Predictions of a model fitted to DFT for real and hypothetical materials (not simulated directly)

crystal, space group, system, theory, valence band maximum below the vacuum level [eV]
OPoSe (001) surface, "P2₁/m, monoclinic", from the bulk band edges, ML-r2SCAN+rVV10, 5.87